Estimates from a network trained on simulations

[an ML model of a dielectric-dependent hybrid + SOC] β-(AlxGa1−x)2O3 (x = 0.75)–β-(AlxIn1−x)2O3 (x = 0.75) heterointerface, coherently strained to (001)-oriented β-Al0.5Ga1.5O3 (remark: this method failed a lab check): conduction band offset (second layer relative to the first layer) = -0.53 eV